Output of a DFT surrogate (not simulated directly).

Task: estimate the ML-r2SCAN+rVV10 result for 2L-ThS2Br2 (remark: this method failed a lab check).
Answer: work of separation 0.21 J/m²